compound  method  remark  work of separation [J/m²]
δ-ZnCl2(010) on a rhombohedral CdCN2(01-12) substrate  ML-r2SCAN+rVV10  this method failed a lab check  0.60
body-centered tetragonal In(001) on a monoclinic Y2SiO5(10-1) substrate  ML-r2SCAN+rVV10  this method failed a lab check  0.56
R-3m GeSb2Te4(0001) on R-3c IrF3(10-11)  ML-r2SCAN+rVV10  this method failed a lab check  1.30
olivine-type Ca2GeO4(010) on a monoclinic TaON(100) substrate  ML-r2SCAN+rVV10  this method failed a lab check  1.48